Machine-learning estimates for possibly hypothetical materials (not simulated directly):

## IrSiAs (Imm2), interstitial silver (Ag(i))
an ML model of the study of a defect (r2SCAN+rVV10, against HSE06's band edges) results
remark: further charges may be stable
defect formation enthalpy at mid-gap E_F under the growth conditions most favourable to the defect: 3.22 eV

## Cd3SiO5 (P4/nmm), arsenic substitutional on silicon (As(Si)), growth conditions most conducive to defect formation
ML-r2SCAN with HSE06 band edges results
remark: further charges may be stable
defect formation energy E^f for a mid-gap Fermi level: -1.01 eV

## Sc2S3 (P-1), phosphorus substitutional on sulfur (P(S)), growth conditions most conducive to defect formation
ML-r2SCAN with HSE06 band edges results
remark: further charges may be stable
defect formation energy E^f for a mid-gap Fermi level: 1.31 eV

## AgBiW2O8 (C2/m), chlorine substitutional on oxygen (Cl(O))
an ML model of the study of a defect (r2SCAN, against HSE06's band edges, with one trapped carrier's self-interaction removed) results
remark: further charges may be stable
defect formation enthalpy at mid-gap E_F under the growth conditions most favourable to the defect: 1.81 eV

## ScOCl (Pmmn), carbon substitutional on oxygen (C(O)), growth conditions most conducive to defect formation
ML-r2SCAN+rVV10 with HSE06 band edges results
remark: further charges may be stable
defect formation energy E^f for a mid-gap Fermi level: 3.69 eV

## BiO(NO3) (Cmme), missing nitrogen atom (V(N)), growth conditions most conducive to defect formation
ML-r2SCAN with HSE06 band edges results
remark: further charges may be stable
defect formation energy E^f for a mid-gap Fermi level: 2.60 eV

## BeAl3P2Se2 (P-4m2), missing beryllium atom (V(Be)), growth conditions most conducive to defect formation
ML-r2SCAN with HSE06 band edges results
remark: further charges may be stable
defect formation energy E^f for a mid-gap Fermi level: 1.11 eV

## GeS2 (I41/acd), Br on S's site, in the growth that favours it most
ML-r2SCAN+rVV10 with HSE06 band edges results
remark: further charges may be stable
defect formation energy E^f for a mid-gap Fermi level: 1.25 eV

## Cd2SnSe4 (I-4), antimony substitutional on tin (Sb(Sn)), growth conditions most conducive to defect formation
ML-r2SCAN+rVV10 with HSE06 band edges results
remark: further charges may be stable
defect formation energy E^f for a mid-gap Fermi level: 0.50 eV

## Hg2Si2AsSb3 (C2), arsenic on the antimony site (As(Sb)), growth conditions most conducive to defect formation
ML-r2SCAN with HSE06 band edges results
remark: further charges may be stable
defect formation energy E^f for a mid-gap Fermi level: 0.05 eV

## Ag3Sn2Si3P6 (I-43m), germanium substitutional on phosphorus (Ge(P)), growth conditions most conducive to defect formation
ML-r2SCAN with HSE06 band edges results
remark: further charges may be stable
defect formation energy E^f for a mid-gap Fermi level: 0.03 eV

## Th2Se5 (Pbcn), chlorine substitutional on selenium (Cl(Se)), growth conditions most conducive to defect formation
ML-r2SCAN with HSE06 band edges results
remark: further charges may be stable
defect formation energy E^f for a mid-gap Fermi level: 0.95 eV

## TiSiO4 (F-43m), interstitial hydrogen (H(i)), growth conditions most conducive to defect formation
ML-r2SCAN with HSE06 band edges results
remark: further charges may be stable
defect formation energy E^f for a mid-gap Fermi level: 1.19 eV

## Mg3SeO2 (Immm), selenium self-interstitial (Se(i)), growth conditions most conducive to defect formation
ML-r2SCAN with HSE06 band edges results
remark: further charges may be stable
defect formation energy E^f for a mid-gap Fermi level: 4.96 eV

## Cs4Mg3Cd3Te8 (I222), lithium substitutional on magnesium (Li(Mg))
an ML model of the study of a defect (r2SCAN+rVV10, against HSE06's band edges, with one trapped carrier's self-interaction removed) results
remark: further charges may be stable
defect formation enthalpy at mid-gap E_F under the growth conditions most favourable to the defect: -0.09 eV

## Al11O15N (P1), fluorine substitutional on oxygen (F(O)), growth conditions most conducive to defect formation
ML-r2SCAN with HSE06 band edges results
remark: further charges may be stable
defect formation energy E^f for a mid-gap Fermi level: -0.14 eV

## NaInTe2 (P-1), germanium substitutional on indium (Ge(In))
an ML model of the study of a defect (r2SCAN, against HSE06's band edges, with one trapped carrier's self-interaction removed) results
remark: further charges may be stable
defect formation enthalpy at mid-gap E_F under the growth conditions most favourable to the defect: 0.46 eV

## Na3SbO3 (I-43m), Sn on Sb's site, in the growth that favours it most
ML-r2SCAN with HSE06 band edges results
remark: further charges may be stable
defect formation energy E^f for a mid-gap Fermi level: 0.93 eV

## Al2SiO5 (Pnma), nickel substitutional on aluminum (Ni(Al)), growth conditions most conducive to defect formation
ML-r2SCAN with HSE06 band edges results
remark: further charges may be stable
defect formation energy E^f for a mid-gap Fermi level: 0.59 eV

## LiN3 (Pa-3), missing nitrogen atom (V(N)), growth conditions most conducive to defect formation
ML-r2SCAN with HSE06 band edges results
remark: further charges may be stable
defect formation energy E^f for a mid-gap Fermi level: 1.18 eV

## Mg4ZrAs4 (P-1), missing zirconium atom (V(Zr)), growth conditions most conducive to defect formation
ML-r2SCAN with HSE06 band edges results
remark: further charges may be stable
defect formation energy E^f for a mid-gap Fermi level: 2.19 eV

## C2S2F4 (Pbca), phosphorus substitutional on sulfur (P(S))
an ML model of the study of a defect (r2SCAN+rVV10, against HSE06's band edges) results
remark: further charges may be stable
defect formation enthalpy at mid-gap E_F under the growth conditions most favourable to the defect: 3.63 eV

## BaYCuS3 (P21/m), barium on the copper site (Ba(Cu)), growth conditions most conducive to defect formation
ML-r2SCAN with HSE06 band edges results
remark: further charges may be stable
defect formation energy E^f for a mid-gap Fermi level: 4.01 eV

## Ag2ZnSiSe4 (I-4), fluorine substitutional on selenium (F(Se)), growth conditions most conducive to defect formation
ML-r2SCAN with HSE06 band edges results
remark: further charges may be stable
defect formation energy E^f for a mid-gap Fermi level: 1.41 eV